formula; space group; functional; result
rhombohedral La16 O48 Re1 Zr11; R-3, No. 148; ML-r²SCAN+U; largest site-resolved magnetic moment 1.5 μB
hexagonal Hf9 In1 Ni1 O12 S4; P-6m2, No. 187; ML-r2SCAN meta-GGA; volume scaling exponent of the magnetic moment 0.5